Estimates, from a fitted model

ML-estimated dielectric constant
Nd₃Mo(ClO₂)₃ 17
YBi(PO4)2 17
Li2B5H5O11 5.8
LiSi₂V₃O₁₂ 11
Yb₂ZnO₄ 15
ordered Mg₀.₂₅Cd₀.₇₅O 16
MnTeMoO6 14
Na2O8V3 10
Mg₄NdB₃O₁₀ (Cm, #8) 10
KGaSb₄O₁₂ (C2/m, #12) 10
SrCuB2O5 7.3
Li₀.₆Rb₂.₄SbB₀.₀₅₉O₄.₀₈₉ 8
Li4AgBC4S10 7.5
Sr₂BiNbO₆ 67
LiLaNb₂O₇ 47
Y2TeO2 19
La0.88Y1.12O3 24
B₃Ba₄ErO₁₀ 12
HMgVO₄ 7.9
TiNbInO₆ (P4₂/mnm, #136) 41
CaCsVO₄ 9
Rb₃BaAsF₁₀ 6.1
Sr₂MgBeSi₂O₈ 9
Rb₂CuBr₄ 5.8
Rb₄Zn₃F₁₀ 7.9
ErNiO2 13
Sb₄Te₅ 160
HoFeS₃ 20
HLaP4O12 6.5
Mg₄YB₃O₁₀ 9
Na₄K₂SeO₆ 7.3
ClCs₀.₈K₀.₂ 6.6